Surrogate-model predictions for real and hypothetical materials:

ML-r²SCAN predicts that HfFePt4Zn2 intermetallic in P4/mmm has a real permittivity ε′ at 633 nm of 3.7.